Machine-learning estimates, not calculations

| crystal | system | functional | association energy (energy released on pairing) for neutral pair from neutral constituents [eV] |
|---|---|---|---|
| m-hafnium oxide | boron–tungsten defect pair (B_Hf–W_Hf) | ML-estimated HSE06 | 3.12 |